Values estimated by a neural network for materials that may not exist (not first-principles results).

| Crystal | Symmetry | Theory | Elastic tensor component C11 [GPa] |
|---|---|---|---|
| silver bismuth rhodium sulfide (AgBi2RhS6) | R3, No. 146 | ML-DFT (r2SCAN) | 104 |
| Ba3SrAl3Zn9Co4 | Pm-3m | ML-r2SCAN+U | 142 |
| magnesium silicide (MgSi) | P21/m, No. 11 | ML-DFT (r2SCAN) | 116 |
| Y3SbS2 | Immm, No. 71 | ML-DFT (r2SCAN) | 167 |
| Bi2NbTaMg2O10 | P21/c, No. 14 | ML-DFT (r2SCAN) | 199 |
| Mg4Mn2PdGa | R-3m | ML-DFT (r2SCAN) | 131 |
| cerium hafnium oxide (Ce2Hf2O7) | P21/c, No. 14 | ML-r2SCAN+U | 233 |
| indium gallium telluride (In3GaTe4) | P63/mmc, No. 194 | ML-r2SCAN+rVV10 | 60 |
| barium molybdenum oxide (Ba3Mo2O7) | Cc, No. 9 | ML-r2SCAN+U | 212 |
| CaB2C2 | Cmce, No. 64 | ML-DFT (r2SCAN) | 441 |
| Sr-Co-Ir-La compound Sr4CoIr3La12 | P-1, No. 2 | ML-r2SCAN+U | 44 |
| CaCuGe2 | P21/m | ML-DFT (r2SCAN) | 123 |